Surrogate-model predictions

Q: What does estimated hybrid DFT (HSE06) give for Li on Ga's site next to Y on Ga's site in wurtzite GaN (P63mc)?
A: The pairing energy (positive = bound) for EF at midgap is 0.16 eV.

Q: What does estimated hybrid DFT (HSE06) give for Si on In's site next to Ta on Zn's site in InGaZnO4 (P2/m) (an ordered alloy)?
A: The pairing energy (positive = bound) for Si_In^• + Ta_Zn^•• -> (Si_In–Ta_Zn)^••• is -0.29 eV.

Q: What does ML-estimated hybrid DFT (HSE06) give for a zirconium vacancy defect neighboring a gallium-on-oxygen substitution (v_Zr–Ga_O) in baddeleyite (zirconium dioxide)?
A: The pairing energy (positive = bound) for Ga_O^••••• + v_Zr′′′′ -> (Ga_O–v_Zr)^• is 6.36 eV.

Q: What does surrogate hybrid DFT (HSE06) give for As on O's site next to interstitial Co in α-Al2O3 (R-3c)?
A: The pairing energy (positive = bound) for As_O′ + Co_i^• -> (As_O–Co_i)^× is 1.13 eV.